| compound | symmetry | system | functional | remark | transition level above valence band (+1/0) [eV] |
|---|---|---|---|---|---|
| tetragonal ZnNaAs | P4/nmm, #129 | Zn interstitial | ML-HSE06 | further charges may be stable | 0.66 |
| monoclinic MgHf₂O₁₀P₂ | P2₁/c, #14 | Cl replacing O | ML-r2SCAN with HSE06 band edges | further charges may be stable | 5.18 |
| triclinic La₂Si₂O₇ | P1̄, #2 | vacancy on the O sublattice | ML-r2SCAN with HSE06 band edges | further charges may be stable | 3.37 |
| monoclinic Ag₄Rb₂S₃ | C2/m, #12 | Sr replacing Ag | ML-HSE06 | further charges may be stable | 0.88 |
| Sr(N3)2 | Fddd | O on N's site | ML-HSE06 | further charges may be stable | 1.95 |
| monoclinic Ag₃SbSe₂S₂ | C2, #5 | O replacing Sb | ML-DD-RSH-CAM | further charges may be stable | 0.75 |
| olivine Fe₂GeS₄ | - | Cl replacing S | ML-r2SCAN with HSE06 band edges | further charges may be stable | 1.23 |
| orthorhombic AlLiH₄ | Pmmn, #59 | Zn replacing Li | ML-HSE06 | further charges may be stable | 4.01 |
| SrMgF4 | Cmc21 | Fe on Mg's site | ML-r2SCAN with HSE06 band edges | further charges may be stable | 5.24 |
| orthorhombic Ca₂Si | Pnma, #62 | C replacing Si | ML-HSE06 | further charges may be stable | 0.28 |
| monoclinic V₂ZnSi₂₁O₄₈ | C2, #5 | vacancy on the O sublattice | ML-HSE06 | further charges may be stable | 2.88 |
| monoclinic LaSbS₃ | P2₁/m, #11 | In replacing La | ML-r2SCAN+rVV10 with HSE06 band edges | further charges may be stable | 0.13 |